Note: every value here is a machine-learned estimate of the named method's result; none was calculated or measured. Some random noise has been added.

In the estimated HSE06 description of a Ru-for-Ge substitution next to a H-for-Ge substitution in zinc-blende SiGe (F-43m, long-range-ordered alloy), the binding energy (positive if they attract) (between neutral defects) is about 0.9 eV.
The estimated HSE06 prediction for the pairing energy (neutral defects, positive if bound) of Fe on Si's site next to interstitial Co in diamond cubic Si (Fd-3m) is about 2.3 eV.
We consider the (Al_{Ge}–Ta_{i}) defect complex in zinc-blende SiGe (ordered alloy phase), for which the estimated HSE06 binding energy (neutral defects, energy released on pairing) is about 1.3 eV.
The estimated HSE06 neutral-interstitial binding energy for diamond cubic Si (Fd-3m) containing a single Cr interstitial attached to the Bi3V cluster is about 1.2 eV.
The estimated HSE06 number for the binding energy (positive means attraction) for neutral defects of Ag on Ge's site next to interstitial Ru in diamond-cubic Ge (Fd-3m) is 1.8 eV.
In estimated HSE06, the E_bind for neutral pair from neutral constituents (positive if bound) associated with Li_Si-Cu_Si in diamond cubic silicon is 1.3 eV.
Using estimated HSE06, we find that the pairing energy (neutral pair from neutral constituents, energy cost of separating the pair) for a substitutional indium atom adjacent to copper at an interstitial site in diamond-cubic Ge is 1.5 eV.
Turning to Fe on the Ge site complexed with Pt at an interstitial site in zinc-blende SiGe (alloy with ordered site occupancy), the estimated HSE06 binding energy of the complex (neutral pair from neutral constituents, energy cost of separating the pair) amounts to 1.7 eV.
